Estimates, from a fitted model

For each compound: ML-estimated Debye temperature [K]; ML-estimated elastic modulus [GPa]; ML-estimated isotropic shear modulus [GPa]; ML-estimated formation enthalpy [eV atom⁻¹]
TaMn0.369Fe0.861Te3, 173 52 20.6 -0.36
monoclinic IrGeS (P2_1/c, No. 14), 407 248 104 -0.55
Ni3B2O, 477 210 80 -0.61
Ti3Sn0.59Ga0.41, 368 139 52 -0.36
H5Al, 292 10.2 4.28 0.05
Ga2Fe9Te4Se4, 208 56 21.0 -0.28
LaIr2Sn2, 208 111 39.8 -0.69
NbSrP, 289 104 40.5 -0.91
Zn3SiS2, 339 92 35.0 -0.62
BaAg2SiSe4, 178 41.1 15.9 -0.90
NdCu3Os2O3, 299 149 59 -1.14
Eu2Cu6As5, 232 85 32.9 -0.51
NaCu3Re4O12, 447 216 86 -1.47
B2Ni2Ta, 484 348 134 -0.52
Rb2Ca3Mn2Bi2P6, 222 53 21.0 -0.75
trigonal LiCrTe0.6S1.4 (P-3m1, No. 164), 322 82 33.8 -1.04
pyrochlore Zr2Dy2O7, 515 231 92 -3.84
BaRhSi3, 349 131 50.0 -0.59
hexagonal ReCu2 (P6_3/mmc, No. 194), 367 237 89 0.12
SbH2, 182 16.4 6.7 0.19
ZrSiNi, 512 255 100 -0.94
GdTiScTaMo, 227 102 39.1 -0.10
tetragonal SrTa2Co2 (I4/mmm, No. 139), 230 107 40.4 -0.04
TmCu2PdAu13, 178 93 32.5 -0.19